crystal  space group  theory  remark  result
tetragonal PtPdV2  P4/mmm  ML-r2SCAN meta-GGA  -  plasma frequency 4.58 eV
SrHfO3/Ba0.5Pb0.5SnO3 on K0.5Na0.5NbO3(001)  -  an ML model of a dielectric-dependent hybrid + spin-orbit coupling  this method failed a lab check  electron barrier from SrHfO3 into Ba0.5Pb0.5SnO3 -2.63 eV